formula & space group & method & result \\
\hline
PtSeO3 & R3m & ML-r²SCAN & ε$_{∞}$ (r2SCAN) 5.37 \\
Bi$_{2}$O$_{9}$Ti$_{3}$ & P2$_{1}$/m, no. 11 & ML-r2SCANh & electronic dielectric constant 5.74 \\
Ca3Zn8SnTe12 & P1 & ML-r²SCAN & ε$_{∞}$ (r2SCAN) 7.45 \\
As$_{2}$Ba$_{3}$O$_{4}$Se$_{4}$ & P$\bar{1}$, no. 2 & ML-r²SCAN & ε$_{∞}$ (r2SCAN) 4.59 \\
Al$_{2}$RaSe$_{2}$Te$_{2}$ & Cmcm, no. 63 & ML-HSE06 & electronic dielectric constant 5.30 \\
Hf$_{3}$S$_{2}$Se$_{5}$Sn & R$\bar{3}$, no. 148 & ML-HSE06 & electronic dielectric constant 9.4 \\
Ca2ZnS3 & Cc & ML-r²SCAN & electronic dielectric constant 4.20 \\
MgSe$_{3}$Zn$_{2}$ & C222$_{1}$, no. 20 & ML-r²SCAN & ε$_{∞}$ (r2SCAN) 5.57 \\
Fr2RbBiF6 & Fm-3m & ML-HSE06 & electronic dielectric constant 2.29 \\
Rb6Si2Te7 & P21/c & ML-HSE06 & electronic dielectric constant 4.28 \\
Be$_{2}$Cd$_{6}$Se$_{5}$Te$_{3}$ & P1, no. 1 & ML-r²SCAN & ε$_{∞}$ (r2SCAN) 6.84 \\
As$_{3}$BaGaGe$_{2}$ & Pnma, no. 62 & ML-r²SCAN & electronic dielectric constant 12.3 \\
Ga$_{3}$La$_{8}$N$_{12}$Tl & C2/m, no. 12 & ML-r²SCAN & ε$_{∞}$ (r2SCAN) 8.1 \\
Ca$_{2}$In$_{2}$S$_{5}$ & P$\bar{3}$m1, no. 164 & ML-r2SCAN and r2SCAN+rVV10 & electronic dielectric constant 5.16 \\
Al$_{2}$MnMoO$_{8}$ & C2/c, no. 15 & ML-r2SCAN+U and HSE06 & electronic dielectric constant 5.45 \\
Ac$_{2}$Ag$_{3}$Bi$_{3}$S$_{11}$Zr & Cc, no. 9 & ML-r2SCAN and r2SCAN+rVV10 & electronic dielectric constant 9.2 \\
trippkeite (As$_{2}$CuO$_{4}$) & - & ML-HSE06 & electronic dielectric constant 3.63 \\
Ca$_{4}$ORbSb$_{3}$ & I4/mcm, no. 140 & ML-r2SCAN and r2SCAN+rVV10 & electronic dielectric constant 6.86 \\
HfSnO4 & R3 & ML-HSE06 & electronic dielectric constant 4.04 \\
BaCa2Mg2O5 & P-1 & ML-HSE06, on the structure from r2SCAN+rVV10 & HSE06 electronic dielectric constant 3.34 \\
SiTe$_{2}$ & P2$_{1}$/c, no. 14 & ML-r²SCAN & ε$_{∞}$ (r2SCAN) 7.39 \\
Lu2Zr4Cu4O13 & P-3m1 & ML-PBEsol & electronic dielectric constant 5.40 \\
Cs3VMo7O26 & R32 & ML-r2SCAN+U and HSE06 & electronic dielectric constant 3.06 \\
AsBi$_{24}$Ga$_{7}$O$_{48}$ & Cm, no. 8 & ML-r²SCAN & electronic dielectric constant 5.29 \\
O$_{3}$Te & R3, no. 146 & ML-r²SCAN & electronic dielectric constant 4.45 \\
BaO$_{4}$SiZn & Pna2$_{1}$, no. 33 & ML-r²SCAN & electronic dielectric constant 3.03 \\
Br$_{6}$RbTa & F$\bar{4}$3m, no. 216 & ML-HSE06 & electronic dielectric constant 3.63 \\
O$_{7}$Ra$_{3}$Sr$_{4}$ & P6$_{3}$, no. 173 & ML-r²SCAN & electronic dielectric constant 3.81 \\
As$_{3}$CsSi$_{3}$ & Pbam, no. 55 & ML-r²SCAN & ε$_{∞}$ (r2SCAN) 7.36 \\
BaCaMgNSb & Cmc2$_{1}$, no. 36 & ML-r2SCAN and r2SCAN+rVV10 & electronic dielectric constant 8.2 \\
AcO$_{12}$Y$_{7}$ & I2$_{1}$2$_{1}$2$_{1}$, no. 24 & ML-HSE06 & electronic dielectric constant 3.57 \\
Ac$_{8}$SSe$_{8}$Te$_{3}$ & Immm, no. 71 & ML-HSE06 & electronic dielectric constant 6.19 \\